Estimated by a model fitted to DFT

* ferroelectric orthorhombic HfO2, Hf-site Y complexed with Hf-site Fe: ML-predicted DFT-HSE06 binding energy E_b for Fe_Hf (q = +1) + Y_Hf (q = -1) -> (Fe_Hf–Y_Hf) (q = 0) (positive means attraction) 0.33 eV
* 4H-SiC in No. 186, H at an interstitial site complexed with C-site Al: estimated DFT-HSE06 binding energy E_b for Fermi energy at the conduction band edge (positive means attraction) -0.32 eV
* sapphire (Al2O3), Al-site Li complexed with Al-site Ge: ML-DFT-HSE06 (remark: shallow levels aren't counted) double donor level (2+/+) above E_v 0.39 eV
* c-BAs, Na at an interstitial site complexed with F at an interstitial site: ML-estimated DFT-HSE06 binding energy E_b for Fermi energy at mid-gap (positive means attraction) 0.9 eV
* BN in No. 216, Cu at an interstitial site complexed with B-site Lu: surrogate DFT-HSE06 binding energy E_b for Fermi energy at the conduction band edge (positive means attraction) 1.19 eV
* monoclinic ZrO2 in No. 14, Cl at an interstitial site complexed with Zr-site Ta: ML-predicted DFT-HSE06 binding energy E_b for neutral pair from neutral constituents (positive means attraction) 1.33 eV
* TiN in Fm-3m, O migration by the vacancy mechanism, rock-salt, on Ti's site, paired with a vacancy of Ti: ML-predicted DFT-r2SCAN migration barrier 4.02 eV
* diamond cubic Si in Fd-3m, interstitial Cu next to interstitial vanadium (V, which isn't a vacancy): surrogate DFT-HSE06 (remark: shallow levels aren't counted) double donor level (2+/+) above E_v 0.48 eV
* low quartz (SiO2), Si-site Be complexed with Si-site Ba: ML-estimated DFT-HSE06 (remark: shallow levels aren't counted) double acceptor level (−/2−) above E_v 3.65 eV
* anatase TiO2 in No. 141, O-site F complexed with O-site Br: surrogate DFT-HSE06 binding energy E_b for Fermi level at the host's own trapped hole's level (positive means attraction) -0.18 eV
* bixbyite In2O3 in Ia-3, K on In's site next to Sn on In's site: ML-DFT-HSE06 binding energy E_b for neutral pair from neutral constituents (positive means attraction) 2.33 eV
* rutile GeO2 in No. 136, Ge-site La complexed with Ge-site Ga: ML-DFT-HSE06 (remark: shallow levels aren't counted) acceptor level (0/−) above E_v 0.92 eV
* InGaZnO4 in No. 10, In-site Li complexed with Ga-site Al, ordered alloy: surrogate DFT-HSE06 binding energy E_b for neutral pair from neutral constituents (positive means attraction) 0.04 eV
* MgO in No. 225, N_i diffusion, rock-salt, -3 charge state: estimated DFT-r2SCAN migration barrier 2.11 eV
* CuAu-I ordered InGaAs2 in P-4m2, Zr on Ga's site next to Zr on Ga's site, an ordered alloy: estimated DFT-HSE06 binding energy E_b for Zr_Ga (q = +1) + Zr_Ga (q = +1) -> (Zr_Ga–Zr_Ga) (q = +2) (positive means attraction) -0.22 eV
* ZrSiO4 in No. 141, Si-site Sb complexed with O-site N: surrogate DFT-HSE06 binding energy E_b for N_O (q = +4) + Sb_Si (q = +1) -> (N_O–Sb_Si) (q = +5) (positive means attraction) -1.03 eV
* 2H-MoS2 in P63/mmc, P on S's site next to interstitial Cr: ML-estimated DFT-HSE06 binding energy E_b for P_S (q = -1) + Cr_i (q = +2) -> (P_S–Cr_i) (q = +1) (positive means attraction) 1.19 eV
* antiferrodistortive SrTiO3, Sr-site Mg complexed with Ti-site Ca: estimated DFT-HSE06 binding energy E_b for Fermi energy at mid-gap (positive means attraction) 0.16 eV